Machine-learning estimates, not calculations

Calculations on a film of ThN(100) (Fm-3m) on CuS2(100) (Pa-3) with estimated r2SCAN+rVV10 yield a W_sep of 2.9 J/m2.
With estimated r2SCAN+rVV10, we obtain for a film of NbN(10-10) (P-6m2) on YGe3(010) (Cmcm) a W_sep of 2.7 J/m2.
With estimated r2SCAN+rVV10, we obtain for Pm-3m TbZn(100) on P63/mmc V2AlC(0001) a W_sep of 3.9 J/m2.
Calculations on a film of Mg(10-10) (P63/mmc) on RbSmO2(0001) (R-3m) with estimated r2SCAN+rVV10 (remark: this method failed a lab check: work of separation) yield a W_sep of 0.2 J/m2.
Calculations on a film of Re(10-10) (P63/mmc) on InBi(001) (P4/nmm) with estimated r2SCAN+rVV10 yield a W_sep of 2.3 J/m2.
With estimated r2SCAN+rVV10, we obtain for a film of TmIn3(111) (Pm-3m) on Sc2O2S(0001) (P63/mmc) (remark: this method failed a lab check: work of separation) a W_sep of 0.7 J/m2.
Calculations on a film of CoPt(100) (P4/mmm) on Fe(100) (Im-3m) with estimated r2SCAN+rVV10 yield a W_sep of 3.7 J/m2.
With estimated r2SCAN+rVV10, we obtain for a film of LiTa3O8(110) (C2/c) on Ca2Si(001) (Pnma) a W_sep of 1.6 J/m2.